Predictions of a model fitted to DFT for known or invented materials

[ML-r2SCAN with HSE06's shift] glassy Ti0.76La0.12Hf0.12O1.94 (remark: a learned potential made the glass; this method failed a lab check): estimated Tauc gap = 4.1 eV
[ML-DFT (r2SCAN)] amorphous SiO2–HfO2 dielectric stack incorporating a layer of Pr–Gd–O with cation fractions of 75% Pr and 25% Gd (remark: a learned potential made the glass; this method failed a lab check; the HfO2 is largely crystalline): ΔVT = -0.58 V
[ML-r2SCAN+rVV10] CdZn3Te4 (010) surface (Pmn21, no. 31): E_surf = 0.4 J m-2
[ML-HSE06 + spin-orbit coupling] GaAs0.9375P0.0625/Al0.625Ga0.375As0.125P0.875 on GaAs(110) (remark: this method failed a lab check): conduction band offset Ec(Al0.625Ga0.375As0.125P0.875) − Ec(GaAs0.9375P0.0625) = 0.0 eV